Machine-learning estimates, not calculations

ZnSe (110) [F$\bar{4}$3m] on a GeO$_2$ (101) [P4$_2$/mnm] substrate
functional: ML-predicted r2SCAN+rVV10
work per unit area to separate the interface into two free surfaces: 0.36 J/m²

SrTl (111) [Pm$\bar{3}$m] on an InF$_3$ (01$\bar{1}$2) [R$\bar{3}$c] substrate
functional: ML-predicted r2SCAN+rVV10
remark: this method failed a lab check: work of separation
work per unit area to separate the interface into two free surfaces: 2.86 J/m²

I-43d Y2C3(100) on I4/mcm Ba3TiS5(001)
functional: ML-predicted r2SCAN+rVV10
remark: this method failed a lab check: work of separation
work per unit area to separate the interface into two free surfaces: 1.53 J/m²

R-3m Ba2PCl(0001) on R-3m NaHoS2(0001)
functional: ML-predicted r2SCAN+rVV10
work per unit area to separate the interface into two free surfaces: 0.12 J/m²

Fm-3m TiC(100) on I4/m Ba2CaWO6(110)
functional: ML-predicted r2SCAN+rVV10
remark: this method failed a lab check: work of separation
work per unit area to separate the interface into two free surfaces: 1.99 J/m²

Pt$_2$Si (100) [I4/mmm] on a W (100) [Im$\bar{3}$m] substrate
functional: ML-predicted r2SCAN+rVV10
work per unit area to separate the interface into two free surfaces: 4.39 J/m²

Rh (100) [Fm$\bar{3}$m] on a Ti$_8$C$_5$ (01$\bar{1}$2) [R$\bar{3}$m] substrate
functional: ML-predicted r2SCAN+rVV10
work per unit area to separate the interface into two free surfaces: 4.75 J/m²

TiAl (101) [P4/mmm] on a CuCl (111)A [F$\bar{4}$3m] substrate
functional: ML-predicted r2SCAN+rVV10
remark: this method failed a lab check: work of separation
work per unit area to separate the interface into two free surfaces: 1.11 J/m²

Sn (110) [I4$_1$/amd] on a Co (110) [Fm$\bar{3}$m] substrate
functional: ML-predicted r2SCAN+rVV10
work per unit area to separate the interface into two free surfaces: 2.92 J/m²

LiBr (100) [Fm$\bar{3}$m] on a SrCN$_2$ (01$\bar{1}$2) [R$\bar{3}$m] substrate
functional: ML-predicted r2SCAN+rVV10
work per unit area to separate the interface into two free surfaces: 0.58 J/m²

P21/c Bi2O3(10-1) on Ibam SiS2(010)
functional: ML-predicted r2SCAN+rVV10
work per unit area to separate the interface into two free surfaces: 0.2 J/m²

YCo$_5$ (11$\bar{2}$1) [P6/mmm] on an Al (110) [Fm$\bar{3}$m] substrate
functional: ML-predicted r2SCAN+rVV10
work per unit area to separate the interface into two free surfaces: 3.73 J/m²

AgAlS$_2$ (110) [I$\bar{4}$2d] on a RbTmS$_2$ (10$\bar{1}$1) [R$\bar{3}$m] substrate
functional: ML-predicted r2SCAN+rVV10
work per unit area to separate the interface into two free surfaces: 0.63 J/m²

Ca$_4$As$_2$O (001) [I4/mmm] on a Bi$_{12}$GeO$_{20}$ (100) [I23] substrate
functional: ML-predicted r2SCAN+rVV10
work per unit area to separate the interface into two free surfaces: 1.09 J/m²

Ti$_5$Si$_4$ (101) [P4$_1$2$_1$2] on a VP (10$\bar{1}$0) [P6$_3$/mmc] substrate
functional: ML-predicted r2SCAN+rVV10
work per unit area to separate the interface into two free surfaces: 3.12 J/m²

Fm-3m Co(111) on Pm-3m TmIn3(100)
functional: ML-predicted r2SCAN+rVV10
work per unit area to separate the interface into two free surfaces: 2.72 J/m²